Formula  Space group  Theory  Remark  Result
tetragonal AlNi2Ir5W  P4/nmm, no. 129  ML-r²SCAN  -  E_f -0.3 eV atom⁻¹
film of amorphous Sc0.8Ti0.2O1.6 on InP  -  ML-r²SCAN with hybrid band edges  a learned potential made the glass; this method failed a lab check  conduction band discontinuity (barrier for electrons) 2.2 eV